# A fitted model's guesses for known or invented materials

ML-DFT-r2SCAN run on orthorhombic RhPd2 (Immm, No. 71), Pd_Rh–Rh_Pd double antisite, charge: 0 finished: energy to exchange two nearby atoms = 0.02 eV
ML-DFT-r2SCAN run on SrZn3(BO3)2F2 (P-3), B and Zn on each other's sites, charge: 0 finished: energy to exchange two nearby atoms = 2.41 eV
ML-r2SCAN+U run on monoclinic Ni3HfO5 (P21/c, No. 14), Hf_Ni–Ni_Hf double antisite, charge: 0 finished: energy to exchange two nearby atoms = 1.31 eV
ML-DFT-r2SCAN run on hexagonal Zr5SiSn3 (P63/mcm, No. 193), Si_Sn–Sn_Si double antisite, charge: 0 finished: energy to exchange two nearby atoms = 1.03 eV
ML-DFT-r2SCAN run on La2Mg16Ru (R3m), Ru and Mg on each other's sites, charge: 0 finished: energy to exchange two nearby atoms = 0.55 eV
ML-DFT-r2SCAN run on rhombohedral TlZn3GaO6 (R3m, No. 160), Tl_Zn–Zn_Tl double antisite, charge: 0 finished: energy to exchange two nearby atoms = 0.31 eV
ML-DFT-r2SCAN run on orthorhombic Ta2LaAl4Si4 (Immm, No. 71), Si_Al–Al_Si double antisite, charge: 0 finished: energy to exchange two nearby atoms = 0.45 eV
ML-DFT-r2SCAN run on tetragonal CeHfO4 (I41/a, No. 88), Ce_O–O_Ce double antisite, charge: 0 finished: energy to exchange two nearby atoms = 8.51 eV
ML-DFT-r2SCAN run on orthorhombic Y3Mg2Pd4Au6 (Pnma, No. 62), Au_Y–Y_Au double antisite, charge: 0 finished: energy to exchange two nearby atoms = 1.70 eV
ML-DFT-r2SCAN run on orthorhombic SrBaSi (Pnma, No. 62), Ba_Sr–Sr_Ba double antisite, charge: 0 finished: energy to exchange two nearby atoms = 0.24 eV
ML-DFT-r2SCAN run on hexagonal TaLa2 (P63/mmc, No. 194), La_Ta–Ta_La double antisite, charge: 0 finished: energy to exchange two nearby atoms = 1.53 eV
ML-DFT-r2SCAN run on orthorhombic HfTaC2 (Pnna, No. 52), Ta_Hf–Hf_Ta double antisite, charge: 0 finished: energy to exchange two nearby atoms = 0.01 eV
ML-DFT-r2SCAN run on tetragonal Ag2AlBS4 (I-4, No. 82), Al_B–B_Al double antisite, charge: 0 finished: energy to exchange two nearby atoms = 0.25 eV
ML-DFT-r2SCAN run on WN (P-6m2), N and W on each other's sites, charge: 0 finished: energy to exchange two nearby atoms = 5.07 eV
ML-DFT-r2SCAN run on tetragonal V4MnSi3 (I4/mcm, No. 140), single Si ↔ V site swap, charge: 0 finished: energy to exchange two nearby atoms = 2.37 eV
ML-DFT-r2SCAN run on tetragonal Pt4AsS3 (P-42m, No. 111), As_S–S_As double antisite, charge: 0 finished: energy to exchange two nearby atoms = 0.33 eV